Output of a DFT surrogate for known or invented materials (not first-principles results).

We ran ML-r2SCAN+rVV10 with HSE06 band edges on a N dopant on a Se site (N_Se) in SnCdAg₂SeS₃ (Cm, monoclinic) (remark: further charges may be stable) and found that its (0/-) acceptor level above the valence band is 0.56 eV. When a Ga vacancy defect (Vac_Ga) in GaBa₃N₃HF (Cc, monoclinic) is calculated with ML-DD-RSH-CAM (remark: further charges may be stable), the (0/-) acceptor level above the valence band is 2.10 eV. We ran ML-HSE06 on a Li dopant on a Zn site (Li_Zn) in trirutile Ta₂ZnO₆ (remark: further charges may be stable) and found that its (0/-) acceptor level above the valence band is 0.36 eV. When a N dopant on an O site (N_O) in triclinic CaSi₂O₅ is calculated with ML-HSE06 (remark: further charges may be stable), the (0/-) acceptor level above the valence band is 2.16 eV.